We used a machine-learned model to estimate what the named method would give for every value below; these are not calculations or measurements. Some random noise has been added.

The ML-estimated r²SCAN prediction for the best-site segregation energy of substitutional sulfur on the Si site at an interface site in the Ir2Si/Si(110) stack (remark: an idealized interface) is -2.3 eV.
ML-estimated r²SCAN puts the segregation energy (energy change on moving the dopant from inside the semiconductor to its most stable interface site) for a substitutional gallium atom at the plane of contact between Mo3Ga (relaxed from COD 4003990) and Si(100) (remark: an idealized interface) at about -0.87 eV.
For interstitial oxygen where Nb2Se (relaxed from COD 2106860) meets Si(100) (remark: an idealized interface), the best-site segregation energy (interface minus semiconductor interior) at the ML-estimated r²SCAN level of theory is about -1.57 eV.
The predicted segregation energy for an interstitial chromium atom at the boundary between Ge(100) and a film of YSb (remark: an idealized interface), using ML-estimated r²SCAN, is -1.22 eV.
Within ML-estimated r²SCAN, the interfacial segregation energy (energy at the preferred interface site, taking the semiconductor interior as zero) for interstitial nickel at the SiGe(100) face beneath a layer of Rh2Ge (remark: an idealized interface) comes to -2.14 eV.
Evaluating the best-site segregation energy for one aluminum atom in place of a host Si atom at the plane of contact between Ca5Ge3 and Si(110) (remark: an idealized interface) with ML-estimated r²SCAN gives -1.51 eV.
Turning to interstitial carbon located at the Si(100)/NbCr2 boundary (remark: an idealized interface), the ML-estimated r²SCAN interfacial dopant segregation energy amounts to -2.4 eV.
